Estimates for ideal, clean interfaces

AgMg(110) on a tungsten carbide-type MoC(10−11) substrate by ML-predicted r²SCAN+rVV10 (remark: this method has passed no lab check, and failed one on pairs that react) → reversible work per unit area to separate the interface into two free surfaces 2.46 J m-2